Estimates, from a fitted model

# ML-estimated atomic volume Ω [Å³]; ML-estimated bulk modulus [GPa]; ML-estimated characteristic Debye temperature [kelvin]
PtSe 20.7 100 190
TmV₅O₁₄ 13.70 68 400
Sr2HoSbO6 14.00 150 460
As4P2O13 13.16 35 320
Mg₀.₂₈Fe₀.₇₂O 9.94 150 550
KH₅C₆Br₂O₅ 13.05 12 230
H₂₀I₄C₉ClO 13.04 10 190
CeO₆Se₂ 15.52 38 260
Al₀.₀₆Co₄.₉₄Ir₂ 12.13 230 410
Mn₃TeS₇ 21.1 42 280
Rb₂HgB₉S₉ 20.6 20 240
H3C6Te2O2N3Cl 14.70 13 210
C₆H₂ONBr₂F₃ 14.05 9 180
Sr3LaPC3O13 12.98 80 430
C3SNCl2O 17.77 9 190
Ba0.02Sr0.98CaC2O6 12.45 69 430
Fe2CuCl8 23.7 16 190
BaGd₂O₄ 16.25 110 350
CeSi₅BrO₁₁ 14.55 75 470
RbCCl3O 25.1 10 160
TePb3Br2O5 19.64 41 180
TlAg₂I₂O₇ 16.01 37 180
RbGdCdTe₃ 35.7 21 140
Ba₂Na₂Be₃In₃Cl₂₁ 26.6 19 190